The following values are all machine-learning estimates of the named functional's results, rather than calculations or measurements. Some random noise has been added.

In the surrogate DFT (r2SCAN) description of molybdenum at an interstitial site at the interface of PtGe₂ on Si (110) (remark: an idealized interface), the minimum segregation energy (interface minus semiconductor interior, at the most favourable site) is about -2.37 eV.
For an As–Bi defect pair (As_Al–Bi_N) in AlN, the binding energy Eb for neutral defects (positive means attraction) expected from surrogate hybrid DFT (HSE06) is 1.07 eV.
The surrogate hybrid DFT (HSE06) value of the E$_{bind}$ (neutral defects, > 0 is attractive) for Co on a lattice site next to the N interstitial in diamond cubic silicon is about 1.72 eV.
Entry for interstitial nickel at the Si (001) face beneath a layer of Cu (remark: an idealized interface): surrogate DFT (r2SCAN) segregation energy per atom (most stable interface position minus a position inside the semiconductor) = -1.07 eV.
Turning to the Co_Sr-F_i complex in antiferrodistortive SrTiO3, the surrogate hybrid DFT (HSE06) E_bind (neutral pair from neutral constituents, positive = bound) amounts to about 4.1 eV.
[surrogate hybrid DFT (HSE06)] The binding energy (positive if they attract) (between neutral defects) for Ag on In's site next to Br on As's site in CuAu-type InGaAs2 (an ordered alloy) is 1.68 eV.
We report the surrogate hybrid DFT (HSE06) binding energy Eb for neutral pair from neutral constituents (positive means attraction) for the palladium interstitial paired with the vanadium interstitial in diamond cubic elemental silicon as 0.9 eV.
The surrogate DFT (r2SCAN) dopant segregation energy for the TiPt₃ (relaxed from COD 1539263)/Si (001) heterointerface hosting germanium substituting for Si (remark: an idealized interface) is -0.04 eV.
Next is TiAl (101)/Ta₂C (011̄2) (anti-CdI2 type) with 12.4 atoms of carbon per square nanometre between film and substrate (remark: this method has passed no lab check, and failed one on pairs that react), where surrogate r2SCAN+rVV10 puts the relaxed work of separation (impurity left on the energetically preferred surface) at 3.62 J m-2.
Checked the surrogate DFT (r2SCAN) relaxed work of separation (impurity left on the energetically preferred surface) for the interface between Ru (0001) and YVO₄ (100) (zircon type) containing manganese at 0.71 monolayer coverage (remark: not checked against measurements) and got about 1.3 J m-2.
System: Ag on Ge's site next to Ba on Ge's site in diamond-cubic Ge (Fd-3m); functional: surrogate hybrid DFT (HSE06); association energy (energy cost of separating the pair) for neutral defects: 1.92 eV.
The surrogate DFT (r2SCAN) data give the relaxed separation work (lower of the values for leaving the impurity on the film or on the substrate) for the interface between Ag (001) and In₂O₃ (0001) (corundum structure) containing 13.4 phosphorus atoms per square nanometre (remark: not checked against measurements) as about 0.7 J m-2.
The surrogate DFT (r2SCAN) data give the bulk-to-interface segregation energy for one palladium atom in an interstitial position placed at the TiNi-on-SiGe (110) interface (remark: an idealized interface) as about -2.5 eV.
For reference, the surrogate hybrid DFT (HSE06) binding energy (energy released when two neutral defects form a neutral pair) for the 1NN complex of a single cobalt atom replacing Mo with an extra zirconium atom on the monolayer in 1L MoSe₂ is about 3.5 eV.
